Fe₆MnS in Cmmm by ML-r²SCAN => Young's modulus 134 GPa
Ti4Ag2GeTe in I4/mmm by ML-r²SCAN => lowest plasma frequency 1.89 eV